# Learned estimates of DFT results for materials that may not exist

## AgNbO3/PbTiO3 on LaAl0.5Ga0.5O3(001)
an ML model of a dielectric-dependent hybrid + spin-orbit coupling results
remark: this method failed a lab check
CBO (PbTiO₃ relative to AgNbO₃): 0.6 eV

## interface of K₀.₅Ag₀.₅Nb₀.₇₅Sb₀.₂₅O₃ with NaTa₀.₂₅Sb₀.₇₅O₃, pseudomorphic on Na₀.₅Ag₀.₅NbO₃(001)
an ML model of a dielectric-dependent hybrid + spin-orbit coupling results
remark: this method failed a lab check
CBO (NaTa₀.₂₅Sb₀.₇₅O₃ relative to K₀.₅Ag₀.₅Nb₀.₇₅Sb₀.₂₅O₃): 0.5 eV

## interface of NaNbO₃ with CaSnO₃, pseudomorphic on SrTiO₃(001)
an ML model of a dielectric-dependent hybrid + spin-orbit coupling results
remark: this method failed a lab check
CBO (CaSnO₃ relative to NaNbO₃): 1.1 eV

## KTa0.5Sb0.5O3/KTa0.25Nb0.75O3 on NaNbO3(001)
an ML model of a dielectric-dependent hybrid + spin-orbit coupling results
remark: this method failed a lab check
CBO (KTa₀.₂₅Nb₀.₇₅O₃ relative to KTa₀.₅Sb₀.₅O₃): -1.9 eV